Estimates from a network trained on simulations.

Calculations on Li2AcNpI9 (Fmmm) with ML-r2SCAN+rVV10 yield a predicted electronic band gap of 1.04 eV. Calculations on MgMnTeS (R3m) with ML-r2SCAN+rVV10 yield a predicted electronic band gap of 1.83 eV. Calculations on rhombohedral MnSr2NO6 (R3m) with ML-r2SCAN+U yield a predicted electronic band gap of 1.33 eV. Calculations on rhombohedral Be12Zn4PoSe15 (R3m) with ML-r²SCAN yield a predicted electronic band gap of 2.31 eV. With ML-r2SCANh, we obtain for Mg2BeO3 (Cmc21) a predicted electronic band gap of 6.21 eV. With ML-r²SCAN, we obtain for monoclinic Mn3AsTe (P21/m) a predicted electronic band gap of 0.45 eV. Calculations on monoclinic Ga4Zn8U9Si6 (C2/m) with ML-r²SCAN yield a predicted electronic band gap of 0.00 eV. Calculations on HfTiCu2Ge4 (P4mm) with ML-r²SCAN yield a predicted electronic band gap of 0.00 eV. Calculations on tetragonal NiMo3N2 (P4/mmm) with ML-r²SCAN yield a predicted electronic band gap of 0.00 eV. With ML-r2SCAN+rVV10, we obtain for monoclinic Fe14H12O10Pb2U2 (P21/c) a predicted electronic band gap of 0.08 eV. With ML-r²SCAN, we obtain for orthorhombic Ca3Co2Ge4Pd10 (Pmm2) a predicted electronic band gap of 0.00 eV. Calculations on TlLu(CO3)2 (C2/c) with ML-r²SCAN yield a predicted electronic band gap of 4.80 eV. Calculations on monoclinic ordered Mg2Hf0.125Ti0.875O4 (C2) with ML-r2SCANh yield a predicted electronic band gap of 4.99 eV. With ML-r²SCAN, we obtain for tetragonal WSnTiO6 (P42/mnm) a predicted electronic band gap of 0.65 eV. With ML-r2SCAN+rVV10, we obtain for C30H28O4S4 (P-1) a predicted electronic band gap of 2.47 eV. With ML-r2SCAN+rVV10, we obtain for monoclinic Sn2In6Cd2NP9 (P2) a predicted electronic band gap of 0.42 eV. With ML-r2SCAN+rVV10, we obtain for triclinic C28H24CoV4O10 (P-1) a predicted electronic band gap of 0.98 eV. Calculations on Ba2CrNbO6 (P21) with ML-r2SCAN+U yield a predicted electronic band gap of 2.31 eV. With ML-r2SCAN+rVV10, we obtain for orthorhombic Cu2SrTe2 (Pnma) a predicted electronic band gap of 0.91 eV. With ML-r2SCAN+rVV10, we obtain for RbAg3HfTe4 (P-43m) a predicted electronic band gap of 1.90 eV. Calculations on cubic Cu6IrO8 (Fm-3m) with ML-r2SCAN+U yield a predicted electronic band gap of 0.00 eV. Calculations on orthorhombic ordered Sr2Hf0.5Zr0.5O4 (Cmmm) with ML-r2SCAN+rVV10 yield a predicted electronic band gap of 4.13 eV. With ML-r²SCAN, we obtain for tetragonal Ga13O2N11 (I-4m2) a predicted electronic band gap of 0.00 eV. Calculations on trigonal Mn3Nb3P5Ir (P-3m1) with ML-r²SCAN yield a predicted electronic band gap of 0.00 eV.